{"compound": "amorphous Si-Ca-O-N (cation ratio Si:Ca = 97:3, N/(N+O) = 0.5)", "method": "ML-r²SCAN+rVV10", "remark": "a learned potential made the glass", "formation energy relative to the pure elements [eV per atom]": -1.92}
{"compound": "Zr3MnOs2", "space_group": "No. 194", "system": "pair of Mn_Zr and Zr_Mn antisite defects, charge: 0", "method": "ML-DFT-r2SCAN", "total energy change on exchanging the positions of two nearby atoms [eV]": 1.31}
{"compound": "Mo3Ga in contact with silicon (110), with Au segregation", "method": "ML-r²SCAN with HSE06 band edges", "remark": "this method failed a lab check", "n-type Schottky barrier [eV]": 0.53}
{"compound": "cesium hexachlorostannate (111)/Bi2Te2S (0001) interface", "method": "ML-r²SCAN+rVV10 with HSE06 band edges", "VBM of Cs2SnCl6 relative to Bi2Te2S [eV]": -2.63}